Estimated by a model fitted to DFT

surrogate HSE06 gives Sb substituting for Si with an extra Cu atom between lattice sites as its nearest neighbour in diamond cubic Si (Fd-3m) a binding energy, neutral complex from neutral partners of 0.25 eV.
ML-estimated HSE06 gives the Mg-on-Si substitution and a single Si vacancy side by side in alpha-quartz SiO2 a binding energy associated with Mg_Si(-2) + v_Si(-3) → Mg_Si–v_Si(-5) of -2.24 eV.